Machine-learned estimates follow: all values approximate what the named method would give, and none is a calculation or measurement. Some random noise has been added.

The table lists the ML-predicted r2SCAN energy of segregation (dopant at the optimal interface site minus dopant in the semiconductor) for a single Hf interstitial at the buried interface of Rh2Sb-covered Si(001) (remark: an idealized interface) as -2.90 eV.
With the ML-predicted r2SCAN functional, the segregation energy per atom (most stable interface position minus a position inside the semiconductor) for Be at a site normally held by Si at the buried interface of CuTe (relaxed from COD 1526237)-covered Si(001) (remark: an idealized interface) works out to -1.8 eV.
Evaluating the interfacial dopant segregation energy for an extra Cr atom between lattice sites at the interface between amorphous Al0.6Ti0.4O1.7 and Si(001) (remark: an idealized interface; a learned potential made the glass) with ML-predicted r2SCAN gives 0.1 eV.
The table lists the ML-predicted r2SCAN segregation energy per dopant atom for Sb at a site normally held by Ge at an interface site in the TiN/Ge(110) stack (remark: an idealized interface) as about -1.2 eV.
Note on Be occupying one Ge site at an interface site in the PdCu/Ge(001) stack (remark: an idealized interface): interfacial segregation energy (energy at the preferred interface site, taking the semiconductor interior as zero) with ML-predicted r2SCAN is -1.0 eV.
Checked the ML-predicted r2SCAN best-site segregation energy (interface minus semiconductor interior) for Bi on a host lattice site sitting between the Ti3Ir film and the Ge(111) surface (remark: an idealized interface) and got about -1.1 eV.
In this work, the energy of segregation (dopant at the optimal interface site minus dopant in the semiconductor) for the Se_Si substitutional defect at the plane of contact between Au (fcc) and SiGe(001) (remark: an idealized interface) at the ML-predicted r2SCAN level is -1.3 eV.
For reference, the ML-predicted r2SCAN segregation energy (dopant energy at the best interface site minus that inside the semiconductor) for the Sc interstitial at the interface that Si(111) forms with Lu3Si5 (remark: an idealized interface) is -0.49 eV.
Entry for the VSi2 (CrSi2 type)/Si(110) heterointerface hosting one Sc atom in an interstitial position (remark: an idealized interface): ML-predicted r2SCAN segregation energy (dopant energy at the best interface site minus that inside the semiconductor) = -2.6 eV.
We report the ML-predicted r2SCAN interfacial dopant segregation energy for S at an interstitial site where LaSi2 meets Ge(001) (remark: an idealized interface) as about -3.48 eV.
Question: For a single Mg atom replacing Si at the interface between ScPt (relaxed from COD 1523662) and Si(111) (remark: an idealized interface), what is the dopant segregation energy in ML-predicted r2SCAN? Answer: -2.5 eV.
Checked the ML-predicted r2SCAN best-site segregation energy (interface minus semiconductor interior) for one Al atom in an interstitial position at the PdSi/Ge(111) interface (remark: an idealized interface) and got -3.6 eV.
Result for interstitial Hf at the plane of contact between LaGe (relaxed from COD 7222537) and Si(001) (remark: an idealized interface), ML-predicted r2SCAN level, segregation energy per atom (most stable interface position minus a position inside the semiconductor): about -2.0 eV.
